Estimates, from a fitted model

Columns: ML-estimated band gap [eV]; ML-estimated volume per atom [Å^3]; ML-estimated heat of formation [eV/atom]; ML-estimated elastic modulus E [GPa]; ML-estimated static dielectric constant
SiP12Rh4 0.74 15.4 -0.58 240 19.6
Ag5PO4 2.00 14.3 -0.9 42 10.4
Y0.05AgSc0.95P2Se6 1.59 24 -0.64 41 11.5
Cd0.85In0.15S 2.45 25 -0.76 47 9.4
La0.1Gd0.03Sc0.996K0.992S2 3.06 23 -2.1 80 13.3
TaBa2ScS6 [No. 225] 1.44 24 -2.0 90 42.0
Rb0.75K0.25HoS2 3.84 27 -2.1 71 10.5
LiLa3(FO2)2 5.59 14.8 -3.8 130 18.1
Sc2Tl2RuBr6Cl6 1.88 30 -1.5 18 8.4
Rb6Hf2Nb3H3S16 2.03 26 -1.3 36 13.5
CsAgZrS3 1.80 25 -1.4 51 39.2
V0.2Ru0.8O1.95 0.39 10.4 -1.4 230 19.2
K3SbTe3PdSe2 0.98 32 -0.74 28 13.4
BaCd2N2 0.96 17.6 -0.24 120 27.7
BaPtO3 1.90 14.8 -1.8 90 14.6
Y2Se3 2.22 28 -2.1 66 14.2